Predictions of a model fitted to DFT

| compound | symmetry | theory | estimated electronic band gap [eV] |
|---|---|---|---|
| LaYNiPd | P4/mmm, #123 | ML-r²SCAN | 0.0 |